According to ML-r2SCAN+rVV10, KGd2LiSe4 (space group Cmcm) (at 300 K) has a median mean free path of heat-carrying phonons of 24.5 nm.